Predictions of a model fitted to DFT for materials that may not exist.

Compound & Symmetry & Functional & Result \\
\hline
trigonal Ca$_{2}$Mg(CO$_{3}$)$_{3}$ & P$\bar{3}$c1 & ML-r²SCAN & ε$_{∞}$ (r2SCAN) 2.6 \\
tetragonal Sc$_{2}$Pt$_{2}$SnTe & I$\bar{4}$2d & ML-r²SCAN & electronic contribution to the dielectric constant 17 \\